Approximate values from a learned model for known or invented materials.

We ran ML-hybrid DFT (HSE06) on the V_Ga defect in ordered In1.5Ga0.5O3 in Ia-3 (remark: further charges may be stable) and found that its (+/0) level relative to the valence band maximum is 1.31 eV.